Surrogate-model predictions

crystal	symmetry	case	functional	remark	result
rhombohedral LaAlO3	R-3c	Li on Al's site next to interstitial N	ML-estimated HSE06 hybrid DFT	-	pairing energy (energy released on pairing) for (Li_Al–Nᵢ) (q = -3) formed from Li_Al (q = -2) + Nᵢ (q = -1) -0.15 eV
diamond-cubic C	-	V_C-mediated Ag_C diffusion, q=+1	ML-estimated r2SCAN meta-GGA	-	migration barrier 8.63 eV
2H-MoS₂	-	defect pair of the Mo vacancy and O in an interstitial position	ML-predicted HSE06 hybrid DFT	shallow levels aren't counted	(0/-) CTL above the VBM 0.4 eV
cuprite Cu₂O	-	Pd diffusing interstitially, q=+2	estimated HSE06 hybrid DFT	-	migration barrier 0.87 eV
quartz (SiO₂)	P3₂21	defect pair of Al replacing Si and H in an interstitial position	ML-HSE06 hybrid DFT	-	pairing energy (energy released on pairing) for (Al_Si–Hᵢ) (q = +1) formed from Al_Si (q = 0) + Hᵢ (q = +1) 0.51 eV
HfO2	Pca21	vacancy of Hf next to interstitial K	ML-estimated HSE06 hybrid DFT	shallow levels aren't counted	(+/-) CTL above the VBM 1.46 eV
2H-AlN	-	defect pair of K replacing Al and W replacing Al	ML-HSE06 hybrid DFT	-	pairing energy (energy released on pairing) for Fermi energy at the valence band edge -0.44 eV
zinc blende InP	-	defect pair of Ga replacing In and Ga replacing P	estimated HSE06 hybrid DFT	-	pairing energy (energy released on pairing) for neutral pair from neutral constituents 0.43 eV
4H-SiC	-	defect pair of Au replacing C and Mn replacing C	surrogate HSE06 hybrid DFT	-	pairing energy (energy released on pairing) for neutral pair from neutral constituents 1.65 eV
monoclinic Ga₂O₃	-	defect pair of Ge replacing Ga and Ni replacing Ga	estimated HSE06 hybrid DFT	shallow levels aren't counted	(+/0) CTL above the VBM 1.12 eV
zinc blende CdTe	-	defect pair of Ta replacing Cd and H in an interstitial position	ML-predicted HSE06 hybrid DFT	shallow levels aren't counted	(2+/0) CTL above the VBM 0.93 eV
tetragonal TiSrO₃	I4/mcm	defect pair of Ag replacing Ti and Zr replacing Sr	ML-HSE06 hybrid DFT	shallow levels aren't counted	(3+/2+) CTL above the VBM 0.34 eV